# Output of a DFT surrogate for materials that may not exist

Crystal, Space group, Functional, Bare plasma frequency ω_pl [eV]
FeRu4Ir7, P-1, ML-r2SCAN meta-GGA, 4.01
SeGa4, Fmmm, ML-r2SCAN meta-GGA, 5.87
Ca3PdPt8, R-3m, ML-r2SCAN meta-GGA, 3.69
La2Ga3Pt4, P21, ML-r2SCAN meta-GGA, 2.71